Properties predicted by machine learning for possibly hypothetical materials:

When Sc₂Al₆CrPd₂O₁₉ (No. 164) is calculated with ML-DD-r2SCANH with spin-orbit coupling, the offset of the lowest direct gap above the band gap computed with DD-r²SCANH is 0.03 eV.
When NaV3O8 (P21/m) is calculated with ML-DD-r2SCANH, the offset of the lowest direct gap above the band gap computed with DD-r²SCANH is 0.06 eV.
When Pb₂GaSbS₅ (No. 62) is calculated with ML-DD-r2SCANH with spin-orbit coupling, the offset of the lowest direct gap above the band gap computed with DD-r²SCANH is 0.06 eV.
When Sr₃Mg₃Ga₂Sn₃P₁₀ (No. 4) is calculated with ML-DD-r2SCANH with spin-orbit coupling, the offset of the lowest direct gap above the band gap computed with DD-r²SCANH is 0.02 eV.